# ML estimates (not first-principles results)

We ran ML-r2SCAN meta-GGA on Ta<sub>4</sub>Ga<sub>2</sub>C<sub>3</sub> (P6<sub>3</sub>/mmc, No. 194) and found that its direction-averaged coefficient of linear thermal expansion (CLTE) at 300 K is 6 10⁻⁶/K.